Calculated results with some random noise added

| formula | symmetry | system | theory | binding energy (positive if they attract) (between neutral defects) [eV] |
|---|---|---|---|---|
| monoclinic HfO2 | P21/c, monoclinic | Lu_{Hf}–Sc_{Hf} | approximate HSE06 | 1.2 |